Approximate values from a learned model for possibly hypothetical materials (not first-principles results).

Calculations on MgEr on SiGe(001) with ML-DFT (r2SCAN) yield an interfacial energy γ of -1.2 J/m2.

With ML-r²SCAN+rVV10, we obtain for Ca2SnF6 (space group R-3m) an estimated electronic band gap of 3.9 eV.

Calculations on a (105)-oriented yttrium disilicide surface (space group I41/amd) with ML-RPBE yield a RPBE adsorption energy of Cl of -1.3 eV.

With ML-r²SCAN+rVV10 with HSE06 band edges, we obtain for a hexagonal palladium silicide (10-10) contact on trigonal SrGeTeO6 (11-20) (remark: this method failed a lab check) a ΦBn of 1.4 eV.

Calculations on Y6Ga3B2P4Rh15 (space group P4/mmm) with ML-DFT-PBEsol yield a bulk resistivity at room temperature of 33 micro-ohm cm.

With ML-r²SCAN+rVV10 with HSE06 band edges, we obtain for h-BN monolayer in contact with titanium disulfide (remark: this method failed a lab check) a ΦBn of 4.0 eV.

With ML-r²SCAN+rVV10, we obtain for Sb3As5Se8S (space group C2/m) a G-modulus of 17 GPa.

Calculations on Cs2CaSn2S4 (space group C2/m) with ML-r²SCAN+rVV10 yield a G-modulus of 14 GPa.